Estimated by a model fitted to DFT

According to estimated r2SCAN+rVV10, R-3m PdCoO2(0001) on I4mm Pb2ZrTiO6(110) [perovskite (100)] (remark: this method failed a lab check: work of separation) has an ideal work of separation of 2.23 J m⁻².
According to estimated r2SCAN+rVV10, Fm-3m Au(100) on F-43m YNiSb(100) (remark: this method failed a lab check: work of separation) has an ideal work of separation of 2.39 J m⁻².
At the estimated r2SCAN+rVV10 level, the PtAl (111) (P2₁3)/Sn (110) (I4₁/amd) interface shows an ideal work of separation of 2.42 J m⁻².
According to estimated r2SCAN+rVV10, Pm-3n Nb3Au(100) on Fd-3m LiGa(111) has an ideal work of separation of 2.25 J m⁻².
At the estimated r2SCAN+rVV10 level, the Re (101̄1) (P6₃/mmc)/TaC (100) (Fm3̄m) interface shows an ideal work of separation of 3.64 J m⁻².
At the estimated r2SCAN+rVV10 level, the TiSi₂ (010) (Cmcm)/Ba₃GeO (010) (Pnma) interface (remark: this method failed a lab check: work of separation) shows an ideal work of separation of 1.1 J m⁻².
According to estimated r2SCAN+rVV10, I4/mmm WSi2(001) on Ibam SiSe2(110) (remark: this method failed a lab check: work of separation) has an ideal work of separation of 0.41 J m⁻².
At the estimated r2SCAN+rVV10 level, the HoTl (110) (Pm3̄m)/HfSiO₄ (101) (I4₁/amd) interface (remark: this method failed a lab check: work of separation) shows an ideal work of separation of 2.06 J m⁻².
According to estimated r2SCAN+rVV10, the Sb (0001) (R3̄m)/YB₆ (111) (Pm3̄m) interface has an ideal work of separation of 0.57 J m⁻².
According to estimated r2SCAN+rVV10, the CdS (0001)B (P6₃mc)/SrMg₂Sb₂ (0001) (P3̄m1) interface has an ideal work of separation of 1.04 J m⁻².
According to estimated r2SCAN+rVV10, the LaTe (100) (Fm3̄m)/SnSe₂ (0001) (P3̄m1) interface (remark: this method failed a lab check: work of separation) has an ideal work of separation of 1.54 J m⁻².
According to estimated r2SCAN+rVV10, Pm-3m NbO(100) on C2/m Gd3BiO3(100) (remark: this method failed a lab check: work of separation) has an ideal work of separation of 2.14 J m⁻².